ML estimates (not simulated directly)

compound, space group, system, functional, remark, result
orthorhombic CsKCuPO4, "P212121, #19", "neutral missing oxygen atom, O-rich", ML-r2SCAN, -, defect formation enthalpy ΔHf 4.37 eV
Im-3m K(110) on Fd-3m Y2Ti2O7(100), -, -, ML-r²SCAN+rVV10 with HSE06 band edges, this method failed a lab check, electron barrier height 0.49 eV
monoclinic ScLaAl2O6, "P21/m, #11", -, ML-HSE06, -, predicted energy band gap 5.97 eV
orthorhombic KTm2Cu3Se5, "Cmcm, #63", -, ML-r2SCAN, without LO-TO splitting, highest Γ-point phonon frequency 217 cm-1